Estimates, from a fitted model

# ML-estimated highest phonon frequency [cm⁻¹]; ML-estimated thermal conductivity [W/(m K)]; ML-estimated volume modulus [GPa]; ML-estimated polycrystalline Young's modulus [GPa]
NaSbSi: 378 3.1 32.1 44
CaO2: 897 5.5 109 140
ErGeTe3: 249 1.2 31.1 40
Cr3Ga3Sb4P2: 360 3.8 74 110
TaK0.2Tl0.8Ge3O9: 999 1.9 66 90
Rb3AsO4: 813 1.3 33.9 33
K2NaMg(CN)6: 1998 2.1 17.7 17
PrFeSO6: 1166 3.3 94 110
CdBr: 184 1.1 21.2 24
MgN2: 1698 14 86 110
Sm2Br5: 180 0.58 25.4 32
Mo0.9Hf0.1N: 659 13 324 420
Cs2AgYCl6: 295 0.48 25.6 29
Sc2Al3Cu3TeSe6: 395 1.7 49.3 69
Sb2Mo (C2/m): 264 7.8 120 160
CaTeAs2F16: 783 0.9 15.8 23
TbTe2 (P2_1/c): 160 16 63 77
K3NbSe8: 304 0.8 20.0 26
NaV(TeO3)2: 870 1.4 43.9 64
In0.68Ga0.32As: 247 8 63 80
Li2PdC2: 1950 7.3 53 71
Li2CoSbO5: 758 3.7 118 160
Ag2Hg0.92Cd0.08I4 (I-4): 146 0.32 13.3 14
NiSO2: 901 5.6 75 110